# Predictions of a model fitted to DFT for possibly hypothetical materials

GeF<sub>2</sub>(101)/Y<sub>2</sub>Ti<sub>2</sub>O<sub>7</sub>(100) heterojunction | ML-r2SCAN+rVV10 with HSE06 band edges | valence offset (film less substrate) 0.81 eV
CdTe(001)/Lu<sub>3</sub>Si<sub>5</sub> interface | ML-r2SCAN | interface energy 0.09 J/m²
Ru3Cu2S (P2), (10-3) surface | ML-r2SCAN | adsorption energy of CO by r2SCAN -2.16 eV
Ra<sub>2</sub>MnSi<sub>2</sub>O<sub>7</sub> (P-42<sub>1</sub>m, no. 113) | ML-r2SCAN | electronic permittivity by r2SCAN 3.00
ZnCuAgAuO<sub>5</sub> (P-1, no. 2) | ML-r2SCAN+U | bulk modulus 99 GPa
amorphous Zn45P31Y16B8 oxide | ML-r2SCAN (remark: a learned potential made the glass) | static dielectric constant 9.8
BiOF(001) grown on CuScO<sub>2</sub>(11-20) | ML-r2SCAN+rVV10 (remark: this method failed a lab check) | work of separation 0.85 J/m²
MoCoB<sub>4</sub> (Pmmn, no. 59), (111) facet | ML-r2SCAN | surface energy 2.81 J/m²
BaMoO<sub>3</sub> (Pnma, no. 62), O interstitial (O<sub>i</sub>) | ML-HSE06 (remark: further charges may be stable) | transition level above valence band (+1/0) 0.35 eV
amorphous Ni-W-N-Si (21 at.% W, 19 at.% N and 4 at.% Si, balance Ni) | ML-r2SCAN (remark: a learned potential made the glass; the modulus is about 15% above a fully relaxed glass's) | Young's modulus 148 GPa
K<sub>4</sub>Ta<sub>2</sub>Si<sub>8</sub>O<sub>23</sub> (P-1, no. 2) | ML-r2SCAN | hole mass 14.2 m_e
SrMgAl<sub>4</sub>Ag<sub>9</sub>Sn<sub>3</sub> (P-62m, no. 189) | ML-r2SCAN | predicted band gap 0.00 eV